# Approximate values from a learned model for known or invented materials

GaCo3Nb2 (Cc, #9); ML-r2SCAN; Debye temperature 402 K
Cu5K3F13 (P-3, #147); ML-r2SCAN; Debye temperature 342 K